Machine-learning estimates, not calculations

formula  theory  remark  ideal work of separation [J m⁻²]
W(111) (Im3̄m) on Bi₂In₄S₉(001) (P2₁/m)  ML-estimated r2SCAN+rVV10  this method failed a lab check: work of separation  2.73
SrAu₂O₄(100) (I4₁/a) on ZnGa₂O₄(111) (Fd3̄m)  ML-estimated r2SCAN+rVV10  -  2.37
Ca(001) on TiSi2(001) (C49 structure)  ML-estimated r2SCAN+rVV10  this method has passed no lab check, and failed one on pairs that react  1.71
ZrSi(010) (Cmcm) on ScRh₃(100) (Pm3̄m)  ML-estimated r2SCAN+rVV10  -  6.23
HfO₂(111) (Fm3̄m) on Zn₂SnO₄(011) (Imma) [spinel (111)]  ML-estimated r2SCAN+rVV10  -  1.97
Al(111) (Fm3̄m) on Cd₂GeAs₄(001) (Pnma)  ML-estimated r2SCAN+rVV10  this method failed a lab check: work of separation  0.84
CdSiAs₂(101) (I4̄2d) on CuScS₂(112̄0) (P3m1)  ML-estimated r2SCAN+rVV10  -  0.54
RbGeI₃(110) (Pm3̄m) on Sr₃SiO(100) (Pnma)  ML-estimated r2SCAN+rVV10  -  0.97
TiSi₂(010) (C54 type) covered by Zn(0001)  ML-estimated r2SCAN+rVV10  this method has passed no lab check, and failed one on pairs that react  2.03
InBi(102) (P4/nmm) on Co₂Si(001) (Pnma)  ML-estimated r2SCAN+rVV10  -  1.88
Pm-3m HoTl(100) on P63/mmc Be(10-10)  ML-estimated r2SCAN+rVV10  -  2.87
MnAl(201) (P4/mmm) on InTe(111) (Fm3̄m)  ML-estimated r2SCAN+rVV10  -  1.65
TiPtSn(100) (F4̄3m) on ZrS₂(0001) (P3̄m1)  ML-estimated r2SCAN+rVV10  -  0.93
I4/mmm NbPd3(101) on P63/mmc LaSeF(0001)  ML-estimated r2SCAN+rVV10  this method failed a lab check: work of separation  1.23
CsBr(110) (Pm3̄m) on GeTe(100) (Fm3̄m)  ML-estimated r2SCAN+rVV10  -  0.25
Fm-3m LiBr(100) on P63mc BeO(0001)A  ML-estimated r2SCAN+rVV10  -  0.7